Approximate values from a learned model for materials that may not exist.

When amorphous 63.7SiO2–25Bi2O3–11.2HfO2 (mol%) is calculated with ML-r2SCAN meta-GGA (remark: a learned potential made the glass), the static relative permittivity is 12.2.

We ran ML-r2SCAN meta-GGA on the (109) surface of HfVSb in I4/mmm and found that its E_vac − EF is 4.03 eV.

We ran ML-r2SCAN meta-GGA on a neutral vacancy on the oxygen sublattice (VO) in orthorhombic U2ZnSnO8 in Cmcm (under oxygen-rich conditions) and found that its formation energy E_f is 3.89 eV.

We ran ML-r2SCAN meta-GGA on tetragonal Zr2AuAl2 in P4/mbm and found that its plasma frequency is 2.42 eV.

We ran ML-GGA-PBEsol on cubic KV2O4 in Fd-3m and found that its G is 36.5 GPa.

We ran ML-RPBE on the hexagonal ErCo(CN)6(10-12) surface in P63/mmc and found that its RPBE-calculated oxygen adsorption energy ΔE_O* is 0.99 eV.

We ran ML-r2SCAN with HSE06 band edges on Ni3Ga on O-terminated diamond(001) (remark: this method failed a lab check) and found that its n-type barrier height is 3.32 eV.

We ran an ML model of the study of adsorption in HSE06 (starting from r2SCAN's structures) on the trigonal Zr10Pd7(0001) surface in P-31m and found that its hydrogen adsorption energy calculated with the HSE06 hybrid functional is -1.07 eV.

We ran ML-r2SCAN+rVV10 with HSE06 band edges on the CaPdF6 (11-20)/La2O2Te (103) heterojunction and found that its band offset VBM(CaPdF6) − VBM(La2O2Te) is -3.65 eV.

When the junction between β-(AlxGa1−x)2O3 (x = 0.25) and β-Al0.25In0.25Ga1.5O3, pseudomorphic on β-Al0.5In0.25Ga1.25O3(010) is calculated with an ML model of a dielectric-dependent hybrid with spin–orbit coupling (remark: this method failed a lab check), the band offset CBM(β-Al0.25In0.25Ga1.5O3) − CBM(β-Al0.5Ga1.5O3) is -0.46 eV.

When a nitrogen atom occupying a selenium lattice site (NSe) in rhombohedral selenium trioxide in R-3c is calculated with ML-DD-RSH-CAM (remark: further charges may be stable), the acceptor level (0/-) above Ev is 2.54 eV.

When a MoNi3/c-BN (110) Schottky contact is calculated with ML-r2SCAN with HSE06 band edges (remark: this method failed a lab check), the n-type barrier height is 3.02 eV.

When the monoclinic Sr4TiV2OsO15(101) surface in C2/m (from the bulk band edges) is calculated with ML-r2SCAN meta-GGA, the ionisation energy is 6.35 eV.

We ran ML-r2SCAN+U on the monoclinic Nd3Mo2WS12(11-1) surface in P2/c (from the bulk band edges) (remark: 4f levels left out) and found that its ionisation energy is 5.48 eV.

We ran ML-r2SCAN and r2SCAN+rVV10 on monoclinic ordered CaY2Se3.5S0.5 in Pm and found that its ε∞ is 6.32.

When amorphous Al41Sr37Si22 oxide is calculated with ML-r2SCAN meta-GGA (remark: a learned potential made the glass), the ΔEf is -3.18 eV atom⁻¹.

When the (331) surface of WRu2Al in Fm-3m is calculated with ML-r2SCAN meta-GGA, the surface energy per unit area is 2.45 J/m^2.

We ran ML-RPBE on the (112) surface of Pd4Mg3In in P4/mmm and found that its E_ads of OH (RPBE) is -0.50 eV.

We ran ML-HSE06 hybrid DFT on BeF2 in P3121 and found that its ε∞ is 1.86.

When Cs4Cu3FeO8 in R-3m is calculated with ML-r2SCAN+U, the compression modulus is 48.1 GPa.

When a film of Cu (111) on CrB-structured VB (111) is calculated with ML-r2SCAN+rVV10 (remark: this method failed a lab check), the work of separation is 3.76 J/m^2.

We ran ML-r2SCAN meta-GGA on triclinic Ge8Se7O in P-1 and found that its ε∞ is 11.4.

We ran an ML model of a learned potential on melt-quenched amorphous Si0.5Al0.5O1.75 and found that its density (d) is 2.48 g cm⁻³.

We ran ML-r2SCAN+rVV10 with HSE06 band edges on the AlInN2 (100) [wurtzite (11-20)]/Cu3NbS4 (100) heterojunction and found that its band offset VBM(AlInN2) − VBM(Cu3NbS4) is 0.63 eV.